wolframite-type WZnO4
functional: ML-DFT (r2SCAN)
mean linear thermal expansion at 300 K: 8.4 ppm/K

Y4C3 in I-43d
functional: ML-DFT (r2SCAN)
mean linear thermal expansion at 300 K: 9.9 ppm/K

Tl3Se in P42/n
functional: ML-r2SCAN, quasi-harmonic to first order
mean linear thermal expansion at 300 K by r2SCAN: 26.7 10⁻⁶/K

Si11B31 in P1
functional: ML-r2SCAN, quasi-harmonic to first order
mean linear thermal expansion at 300 K by r2SCAN: 3.0 10⁻⁶/K

Al2ZnSc in P4/mmm
functional: ML-r2SCAN, quasi-harmonic to first order
mean linear thermal expansion at 300 K by r2SCAN: 13.1 10⁻⁶/K

La3Ca4Si10N19 in P4
functional: ML-DFT (r2SCAN)
mean linear thermal expansion at 300 K: 5.0 ppm/K

LaY2Mg9Zn9 in Pmmn
functional: ML-r2SCAN, quasi-harmonic to first order
mean linear thermal expansion at 300 K by r2SCAN: 17.7 10⁻⁶/K

beta-Al9Mn3Si
functional: ML-DFT (r2SCAN)
mean linear thermal expansion at 300 K: 12.8 ppm/K

IrSr6N in C2/m
functional: ML-r2SCAN, quasi-harmonic to first order
mean linear thermal expansion at 300 K by r2SCAN: 14.9 10⁻⁶/K

TaAlO4 in I41/amd
functional: ML-r2SCAN, quasi-harmonic to first order
mean linear thermal expansion at 300 K by r2SCAN: 3.1 10⁻⁶/K

Al4Si3O12 in Pnma
functional: ML-r2SCAN, quasi-harmonic to first order
mean linear thermal expansion at 300 K by r2SCAN: 2.8 10⁻⁶/K

RbNa3Li12Sn4O16 in I4/m
functional: ML-r2SCAN, quasi-harmonic to first order
mean linear thermal expansion at 300 K by r2SCAN: 18.1 10⁻⁶/K